Machine-learning estimates, not calculations

formula  functional  remark  work of separation per unit area [J m-2]
Ag(110) [Fm-3m] on a SmRh(110) [Pm-3m] substrate  ML-r²SCAN+rVV10  -  2.3
V5Si3(101) [I4/mcm] on a Cs2P3(001) [Fmmm] substrate  ML-r²SCAN+rVV10  this method failed a lab check: work of separation  0.5